Please note that all values here are machine-learned estimates of the indicated method's results, not actual calculations or measurements. Some random noise has been added.

For interstitial N next to the F_Si substitutional defect in SiGe, ordered as zinc blende (the real alloy is random), the neutral binding energy (referenced to the two isolated neutral defects, positive if pairing is favoured) at the ML-HSE06 level of theory is about 1.9 eV.
Next is the Y_Si substitutional defect with substitutional Al on the Si site as its nearest neighbour in silicon, where ML-HSE06 puts the binding energy (separated minus paired, all defects neutral) at 1.1 eV.
In ML-r2SCAN+rVV10, the relaxed adhesion energy (work per area to split the interface, minimized over which surface keeps the impurity) associated with the Pt(001)/scheelite-type SrMoO4(112) boundary decorated with N impurities at 9.3e14 cm⁻² (remark: this method failed a lab check: a work of adhesion's change between two substrates) is 0.3 J/m².
ML-HSE06 predicts the binding energy (energy released when two neutral defects form a neutral pair) for substitutional P on the Se site next to substitutional Be on the W site in monolayer WSe2 to be 0.4 eV.
The short answer is that the ML-HSE06 interstitial-to-cluster binding energy for a complex of one vacancy and four S on adjoining lattice sites in Si (Fd-3m) after capturing an interstitial Fe atom (remark: all defects neutral) is 0.93 eV.
Here the neutral-state binding energy for the product of an interstitial F atom falling into a vacancy on the O sublattice in Hf0.5Zr0.5O2 in hafnia's polar orthorhombic form, with Hf and Zr in alternate (001) planes is given by ML-HSE06 as 7.1 eV.
At the ML-r2SCAN level, the interfacial work of separation for Rh(111) in contact with lithiophosphate-type Li3PO4(110) across an interface containing 3.9 B atoms per square nanometre (remark: not checked against measurements) is about 0.7 J/m2.
For interstitial Mn in the interfacial region of WGe2 (MoSi2 type)/Si(001) (remark: an idealized interface), ML-r2SCAN gives the interface segregation energy as about -1.53 eV.
For the Bi_O substitutional defect in the first coordination shell of P substituting for Si in SiO2, the defect-pair binding energy (all species neutral, positive for attraction) at the ML-HSE06 level of theory is 3.9 eV.
The predicted relaxed separation work (lower of the values for leaving the impurity on the film or on the substrate) for a layer of La(111) on a substrate of TiN(001) (rock salt structure) with an amount of C equivalent to 1.06 ML sandwiched between them (remark: not checked against measurements), using ML-r2SCAN, is 0.1 J/m2.
As for substitutional Mg on the Si site at the interface between Pt3In and Si(001) (remark: an idealized interface), the dopant segregation energy (best interface site relative to the semiconductor interior, negative if the interface is preferred) with ML-r2SCAN comes out at -3.43 eV.
